Surrogate-model predictions

Formula; Functional; Remark; Ideal work of separation [J/m^2]
P-3m1 CaMg₂N₂(10-11) with an I-42d AgInS₂(110) overlayer; ML-r2SCAN+rVV10; -; 0.81
Pbcn FeAl3Si2(001) on Pm-3m HoMg(100); ML-r2SCAN+rVV10; -; 3.12
In(101) on LaOCl(001) (matlockite structure); ML-r2SCAN+rVV10; this method failed a lab check: a work of adhesion's change between two substrates; 0.29
P6₃/mmc Re(0001) with an Im-3m Fe(100) overlayer; ML-r2SCAN+rVV10; -; 4.62
P-42₁c Pd₄Se(100) with a Pmmn Cu₃Ge(100) overlayer; ML-r2SCAN+rVV10; -; 3.19
Cmc2₁ Sr₂Nb₂O₇(010) with a Fm-3m PbF₂(110) overlayer; ML-r2SCAN+rVV10; -; 0.99
Pm-3m YB6(111) on P63/mmc Sm(0001); ML-r2SCAN+rVV10; -; 2.5
Pm-3m TmAu(100) with a Pm-3m TiIr₃(100) overlayer; ML-r2SCAN+rVV10; -; 4.43
Pnma Nb2C(100) on Pmmn CuTe(001); ML-r2SCAN+rVV10; -; 1.9
P4₁2₁2 TeO₂(100) with a P6₄22 TaSi₂(10-11) overlayer; ML-r2SCAN+rVV10; this method failed a lab check: work of separation; 1.53
I4/mmm Pr₂O₂Te(101) with a Fm-3m Co₂MnGa(111) overlayer; ML-r2SCAN+rVV10; this method failed a lab check: work of separation; 1.58
P6₃/mmc Ti₂GaC(0001) with a Pm-3n Nb₃Au(110) overlayer; ML-r2SCAN+rVV10; -; 4.06